## CaBe2AlGa3Sb4N2 [R3, rhombohedral]
ML-r2SCANh results
remark: without LO-TO splitting
maximum zone-center phonon frequency (no LO-TO splitting): 835 cm^-1

## Dy5Ca3Se [P63/mcm]
ML-r2SCAN meta-GGA results
ħω_p: 1.69 eV

## InAl3Sb4 [Pmn21], at 300 K
ML-r2SCAN+rVV10 results
lattice thermal conductivity κl in the absence of isotopic disorder: 17.6 W/m·K

## ScZnSi [P-3m1, trigonal]
ML-DFT (PBEsol) results
ρ(300 K): 26.8 μΩ·cm

## Zr3Rh2Pd [P4/mmm, tetragonal]
ML-r2SCAN meta-GGA results
bulk modulus: 162 GPa

## TiSi26C27 [F-43m, cubic], (111) surface plane
ML-r2SCAN+rVV10 results
E_surf: 3.75 J/m²

## Cs2SnCl6(100) [Fm-3m] on HfSe3(001) [P2_1/m]
ML-r2SCAN+rVV10 results
remark: this method failed a lab check
ideal work of separation: 0.18 J/m²

## SrNi3O4 [Pm-3n, cubic], (100) surface plane
ML-r2SCAN+U results
E_surf: 1.46 J/m²

## AgZnInTe3 [Cm, monoclinic], Br_Te center
ML-r2SCAN+rVV10 with HSE06 band edges results
remark: further charges may be stable
(0/-) acceptor level above the valence band: 0.98 eV

## amorphous La72Hf15Sc7W6 oxide
ML-r2SCAN+rVV10 results
remark: a learned potential made the glass
modulus of elasticity: 87 GPa

## Ba4MgSi2N6 [Fddd], As on Si's site
ML-HSE06 hybrid DFT results
remark: further charges may be stable
(+/0) donor level above the valence band: 2.29 eV

## Tb6OsO12 [R-3, rhombohedral]
ML-r2SCAN meta-GGA results
remark: 4f levels left out
estimated band gap Eg: 0.18 eV

## Sc2WRu5B2 [P4/mbm, tetragonal], (310) surface plane
ML-r2SCAN meta-GGA results
E_surf: 2.76 J/m²

## In(101)/Ti-terminated TiB2(0001) interface
ML-r2SCAN+rVV10 results
remark: this method failed a lab check
ideal work of separation: 3.25 J/m²

## GeZn [F-43m, cubic], (331) surface plane
ML-r2SCAN+rVV10 results
E_surf: 0.75 J/m²

## InGaAs (In content 68.75%)/InAs heterojunction (substrate: GaAs(110))
ML-HSE06 + spin-orbit coupling results
remark: this method failed a lab check
Ec(InAs) - Ec(In0.6875Ga0.3125As): -0.12 eV

## amorphous Si0.51Sc0.38Ta0.11O1.865
ML-r2SCAN meta-GGA results
remark: a learned potential made the glass
formation energy: -3.18 eV atom⁻¹

## ScNb3AlB6 [Cmmm, orthorhombic]
ML-r2SCAN meta-GGA results
shear modulus of elasticity: 186 GPa

## amorphous Zr0.33Y0.31Al0.27Hf0.09O1.71
ML-r2SCAN+rVV10 results
remark: a learned potential made the glass
formation energy: -3.64 eV atom⁻¹

## Nd2Ir2O7 [P21]
ML-r2SCAN meta-GGA results
E_f: -2.17 eV atom⁻¹

## GeV4Se8 [R3m, rhombohedral], (11-23) surface plane
ML-r2SCAN+rVV10 results
WF: 5.05 eV

## RbYHf2O6 [P2/m, monoclinic]
ML-r2SCAN meta-GGA results
remark: without LO-TO splitting
maximum zone-center phonon frequency (no LO-TO splitting): 757 cm^-1

## HfMo2(111) [Fd-3m] on AlN(10-10) [P6_3mc], coincidence cell 2
ML-r2SCAN+rVV10 results
remark: this method failed a lab check
ideal work of separation: 3.25 J/m²

## Mg2Ge2As3P [C2, monoclinic], V_P center
ML-HSE06 hybrid DFT results
remark: further charges may be stable
(0/-) acceptor level above the valence band: 0.75 eV